Surrogate-model predictions

surrogate r2SCAN+rVV10 gives P6_3/mmc Cd (10-10) on a Fm-3m K2Se (111) substrate (remark: this method failed a lab check: work of separation) a separation work of 0.46 J/m^2.
surrogate r2SCAN+rVV10 gives Zr (0001) bonded to rock salt-type SrO (110) (remark: this method failed a lab check: a work of adhesion's change between two substrates) an ideal work of separation (W_sep) of 2.35 J/m^2.
surrogate r2SCAN+rVV10 predicts that Im-3m Fe (110) on an I4_1/amd ZrSiO4 (110) substrate (remark: this method failed a lab check: work of separation) has a separation work of 1.21 J/m^2.
surrogate r2SCAN+rVV10 predicts that R-3m SrSn2As2(0001) on Fd-3m LaRu2(100) has a separation work of 1.88 J/m^2.
surrogate r2SCAN+rVV10 gives CuPd (110) bonded to α-MoB-type WB (112) (remark: this method has passed no lab check, and failed one on pairs that react) an ideal work of separation (W_sep) of 3.83 J/m^2.
surrogate r2SCAN+rVV10 predicts that Fm-3m ZrN (100) on a Pm-3m LaPb3 (100) substrate has a separation work of 1.29 J/m^2.
surrogate r2SCAN+rVV10 gives Fm-3m NaBr (100) on a Pna2_1 BiInO3 (010) substrate a separation work of 0.46 J/m^2.
surrogate r2SCAN+rVV10 predicts that Fm-3m TaN (100) on a Fd-3m PrMg2 (100) substrate has a separation work of 2.12 J/m^2.
surrogate r2SCAN+rVV10 gives I-42d AgGaSe2 (101) on a P4_2/mnm MgF2 (110) substrate a separation work of 0.46 J/m^2.
surrogate r2SCAN+rVV10 gives P-3m1 PtTe2(0001) on Fd-3m Bi2Ir2O7(111) a separation work of 0.99 J/m^2.
surrogate r2SCAN+rVV10 gives Y (0001) bonded to N-terminated ε-Fe2N-type Ta2N (0001) (remark: this method has passed no lab check, and failed one on pairs that react) an ideal work of separation (W_sep) of 3.88 J/m^2.
surrogate r2SCAN+rVV10 gives Fe (110) bonded to N-terminated ε-Fe2N-type Ta2N (0001) (remark: this method has passed no lab check, and failed one on pairs that react) an ideal work of separation (W_sep) of 3.34 J/m^2.
surrogate r2SCAN+rVV10 gives P4_2/mnm V8N (100) on a F-43m InAs (110) substrate (remark: this method failed a lab check: work of separation) a separation work of 2.97 J/m^2.
surrogate r2SCAN+rVV10 gives Ba(110) on BeAl2O4(101) (olivine structure) (remark: this method failed a lab check: a work of adhesion's change between two substrates) an ideal work of separation (W_sep) of 1.23 J/m^2.
surrogate r2SCAN+rVV10 predicts that Fm-3m SrO (100) on a Pnma LaAsTe (101) substrate has a separation work of 0.73 J/m^2.
surrogate r2SCAN+rVV10 gives P6_3/mmc Mo2GaC (10-10) on a Pm-3m MgAu (100) substrate a separation work of 1.67 J/m^2.
surrogate r2SCAN+rVV10 predicts that C2/m SrBi2O4(100) on Pm-3m KMgF3(100) has a separation work of 0.32 J/m^2.
surrogate r2SCAN+rVV10 gives Fm-3m CaS (100) on a P2_1/m HfSe3 (101) substrate a separation work of 0.3 J/m^2.
surrogate r2SCAN+rVV10 predicts that Pm-3m YbIn (110) on a R-3c NaNO3 (10-11) substrate (remark: this method failed a lab check: work of separation) has a separation work of 1.19 J/m^2.
surrogate r2SCAN+rVV10 predicts that P2_1/m TaSe3 (10-1) on a P6_3/mmc Nb4AlC3 (0001) substrate has a separation work of 2.18 J/m^2.
surrogate r2SCAN+rVV10 gives P6_3/m Si3N4 (0001) on a F-43m ZnS (111)B substrate a separation work of 1.85 J/m^2.
surrogate r2SCAN+rVV10 gives R-3c TeO3 (01-12) on a Pn-3m Cu2O (110) substrate a separation work of 1.99 J/m^2.
surrogate r2SCAN+rVV10 gives Fm-3m K2SiF6(110) on Pnma Bi2S3(100) a separation work of 0.23 J/m^2.
surrogate r2SCAN+rVV10 predicts that P4_2/ncm AuBr (001) on a P4_2/mbc PdSe (001) substrate has a separation work of 0.44 J/m^2.